Calculated results with some random noise added

crystal & case & functional & remark & result \\
\hline
4H-SiC & single O atom replacing C paired with one N atom in place of a host C atom at nearest-neighbour distance & approximate HSE06 & - & energy released by the reaction N_C(+1) + O_C(0) → N_C–O_C(+1) 0.33 eV \\
wurtzite AlN & nearest-neighbour pair of S substituting for N and a single Ti atom replacing Al & approximate HSE06 & - & transition level above valence band (+1/0) 4.08 eV \\
monoclinic HfO2 & aluminum in place of one hafnium atom paired with a Sr_Hf substitution & approximate HSE06 & the host may rearrange around Al_Hf–Sr_Hf(+1); a lower state of Al_Hf–Sr_Hf(+1) may be missing; the host may rearrange around Al_Hf–Sr_Hf(0) & transition level above valence band (+1/0) 0.42 eV \\